Surrogate-model predictions

Crystal; Method; Remark; Work of separation [J/m²]
Ag₃Sn (100)/Ca₄As₂O (001) stack; ML-estimated r2SCAN+rVV10; this method failed a lab check: work of separation; 0.9
Ni₃S₂ (101̄1)/Ni₃Se₂ (011̄2) stack; ML-estimated r2SCAN+rVV10; -; 0.9
FeRh (110)/BaF₂ (111) stack; ML-estimated r2SCAN+rVV10; this method failed a lab check: work of separation; 0.8
InP (110)/Sr₂SnS₄ (100) stack; ML-estimated r2SCAN+rVV10; -; 0.6
Ba₂ZnN₂ (001)/Ga₂Te₅ (121) stack; ML-estimated r2SCAN+rVV10; -; 0.8
P-62m TaN(10-10) on P-3m1 La2O3(0001); ML-estimated r2SCAN+rVV10; this method failed a lab check: work of separation; 2.5
Cu (110)/wurtzite CuI (101̄0) stack; ML-estimated r2SCAN+rVV10; this method failed a lab check: work of separation; 1.3
Ca(111) on KMgF3(110) (cubic perovskite structure); ML-estimated r2SCAN+rVV10; this method failed a lab check: a work of adhesion's change between two substrates; 0.6
Co₂MnSn (100)/AuSn (101̄1) stack; ML-estimated r2SCAN+rVV10; -; 2.9
B₆O (101̄1)/Na₃Sb (0001) stack; ML-estimated r2SCAN+rVV10; -; 1.7
HfIr₃ (100)/LaMg₃ (110) stack; ML-estimated r2SCAN+rVV10; -; 4
Ti (0001)/TiB (101) stack; ML-estimated r2SCAN+rVV10; -; 5.6
IrSi (011)/PrOI (001) stack; ML-estimated r2SCAN+rVV10; this method failed a lab check: work of separation; 0.3
Ca (111)/Ba₃As₂O₈ (0001) stack; ML-estimated r2SCAN+rVV10; this method failed a lab check: work of separation; 0.6
Cu₃NbS₄ (100)/Ga₂AsP (001) [zincblende (100)] stack; ML-estimated r2SCAN+rVV10; -; 1.1
V₃Ge (100)/BaSnF₆ (101̄0) stack; ML-estimated r2SCAN+rVV10; this method failed a lab check: work of separation; 1.1